Interstitial Al in Ca3Al2P4 (C2/c) (in the growth that favours it most) was studied in ML-r2SCAN with HSE06 band edges (remark: further charges may be stable), where its defect formation enthalpy with the Fermi energy at midgap equals 2.38 eV.
N on Se's site in Zn3SeS2 (Fdd2) (in the growth that favours it most) was studied in ML-r2SCAN+rVV10 with HSE06 band edges (remark: further charges may be stable), where its defect formation enthalpy with the Fermi energy at midgap equals 1.61 eV.
Within ML-r2SCAN with HSE06 band edges, Biᵢ in Cu₂S (P4₃2₁2) (defect formation energy minimized over growth conditions) (remark: further charges may be stable) is found to have a defect formation enthalpy with the Fermi energy at midgap of 3.64 eV.
Cl_Se in YCuSe₂ (C2/m) (defect formation energy minimized over growth conditions) was studied in ML-r2SCAN with HSE06 band edges (remark: further charges may be stable), where its defect formation enthalpy with the Fermi energy at midgap equals 1.09 eV.
Mg_Ca in Ca₃(PO₄)₂ (R-3m) (defect formation energy minimized over growth conditions) was studied in ML-r2SCAN with HSE06 band edges (remark: further charges may be stable), where its defect formation enthalpy with the Fermi energy at midgap equals 0.87 eV.
Within an ML model of the study of a defect (r2SCAN, against HSE06's band edges, with one trapped carrier's self-interaction removed), Li_In in CuZn₂InS₄ (I-42m) (remark: further charges may be stable) is found to have an E_f(defect) at E_F = (E_V + E_C)/2 for the most favorable chemical potentials of 0.91 eV.
Coᵢ in K₃SbO₄ (P-1) was studied in an ML model of the study of a defect (r2SCAN, against HSE06's band edges) (remark: further charges may be stable), where its E_f(defect) at E_F = (E_V + E_C)/2 for the most favorable chemical potentials equals 1.33 eV.
Sc_Mg in Ba₂MgWO₆ (Fm-3m) (defect formation energy minimized over growth conditions) was studied in ML-r2SCAN with HSE06 band edges (remark: further charges may be stable), where its defect formation enthalpy with the Fermi energy at midgap equals -1.48 eV.
Hᵢ in KYMg₂Se₄ (P-3m1) (defect formation energy minimized over growth conditions) was studied in ML-r2SCAN+rVV10 with HSE06 band edges (remark: further charges may be stable), where its defect formation enthalpy with the Fermi energy at midgap equals 1.84 eV.
Ti_Ta in Ag₃TaTe₃Se (R3m) was studied in an ML model of the study of a defect (r2SCAN, against HSE06's band edges) (remark: further charges may be stable), where its E_f(defect) at E_F = (E_V + E_C)/2 for the most favorable chemical potentials equals 0.03 eV.
Within ML-r2SCAN+rVV10 with HSE06 band edges, Na on Ta's site in NaTaO3 (C2/m) (in the growth that favours it most) (remark: further charges may be stable) is found to have a defect formation enthalpy with the Fermi energy at midgap of 3.28 eV.
P_Cr in ordered Ba₁.₅Sr₁.₅Mn₂CrO₉ (P321) was studied in an ML model of the study of a defect (r2SCAN, against HSE06's band edges) (remark: further charges may be stable), where its E_f(defect) at E_F = (E_V + E_C)/2 for the most favorable chemical potentials equals 0.53 eV.
O_S in ordered CdSe₀.₇₅S₀.₂₅ (Pmn2₁) (defect formation energy minimized over growth conditions) was studied in ML-r2SCAN+rVV10 with HSE06 band edges (remark: further charges may be stable), where its defect formation enthalpy with the Fermi energy at midgap equals 0.71 eV.
Within an ML model of the study of a defect (r2SCAN, against HSE06's band edges, with one trapped carrier's self-interaction removed), Hᵢ in Ba₂SnO₄ (I4/mmm) (remark: further charges may be stable) is found to have an E_f(defect) at E_F = (E_V + E_C)/2 for the most favorable chemical potentials of 0.55 eV.
Within ML-r2SCAN with HSE06 band edges, Bi vacancy in Bi3Ga5S12 (C2/m) (in the growth that favours it most) (remark: further charges may be stable) is found to have a defect formation enthalpy with the Fermi energy at midgap of 0.78 eV.
Sb_Si in Zn₂SiO₄-II was studied in an ML model of the study of a defect (r2SCAN, against HSE06's band edges) (remark: further charges may be stable), where its E_f(defect) at E_F = (E_V + E_C)/2 for the most favorable chemical potentials equals 0.96 eV.
Interstitial H in Cu4PSe4I (I-4) was studied in an ML model of the study of a defect (r2SCAN, against HSE06's band edges) (remark: further charges may be stable), where its E_f(defect) at E_F = (E_V + E_C)/2 for the most favorable chemical potentials equals 1.55 eV.
Within ML-r2SCAN+rVV10 with HSE06 band edges, V_P in HgAsP (C2) (defect formation energy minimized over growth conditions) (remark: further charges may be stable) is found to have a defect formation enthalpy with the Fermi energy at midgap of 1.31 eV.
V_Te in MgBe₁₃Te₁₄ (P3) (defect formation energy minimized over growth conditions) was studied in ML-r2SCAN with HSE06 band edges (remark: further charges may be stable), where its defect formation enthalpy with the Fermi energy at midgap equals 3.37 eV.
Within ML-r2SCAN+rVV10 with HSE06 band edges, Naᵢ in Ba₂GeTe₂Se₂ (P2₁/m) (defect formation energy minimized over growth conditions) (remark: further charges may be stable) is found to have a defect formation enthalpy with the Fermi energy at midgap of 0.70 eV.
Fe_Mg in MgBeSe₂ (Pmn2₁) (defect formation energy minimized over growth conditions) was studied in ML-r2SCAN+rVV10 with HSE06 band edges (remark: further charges may be stable), where its defect formation enthalpy with the Fermi energy at midgap equals 0.23 eV.
Within ML-r2SCAN+rVV10 with HSE06 band edges, interstitial Hf in K3Ag3As2 (R-3m) (in the growth that favours it most) (remark: further charges may be stable) is found to have a defect formation enthalpy with the Fermi energy at midgap of 4.37 eV.
Within ML-r2SCAN+rVV10 with HSE06 band edges, P_Si in SiS₂ (P2₁/c) (defect formation energy minimized over growth conditions) (remark: further charges may be stable) is found to have a defect formation enthalpy with the Fermi energy at midgap of 0.69 eV.
Within ML-r2SCAN with HSE06 band edges, V_Y in Y₂MgPtO₆ (P2₁/c) (defect formation energy minimized over growth conditions) (remark: further charges may be stable) is found to have a defect formation enthalpy with the Fermi energy at midgap of 1.33 eV.